Estimates, from a fitted model

# ML-estimated bulk modulus [GPa]; ML-estimated enthalpy of formation from the elements [eV/atom]
HgSe0.25S0.75: 57 -0.23
SrSb2F12: 24 -2.77
Mg6YGe6: 61 -0.36
Ni3As2 (trinickel diarsenide): 140 -0.31
LaMnO2.52In0.63 (space group R-3c): 100 -2.62
Zr0.7Al0.3F3.4: 76 -3.96
Sn0.1Sb6.9Mo3 (space group Im-3m): 110 -0.07
Tb6Hf5Se16: 80 -1.80
ErFe4Ti12: 120 -0.14
KZn2O4: 64 -1.29
Ba3Cd3GaSb2As3: 42 -0.76
PrLa0.25Sc0.75O3: 160 -3.85
YAgSe1.95S0.05 (space group R3m): 55 -1.38
Cu0.2Ni0.8: 170 -0.02
HoFe2O4: 140 -2.43
BaIn4ZnSe8: 34 -0.94